# Approximate values from a learned model for possibly hypothetical materials

Q: What does ML-HSE give for RbSr₂IrF₁₁ (R3̄m, #166)?
A: The estimated minimum vertical gap between the valence and conduction bands is 2.50 eV.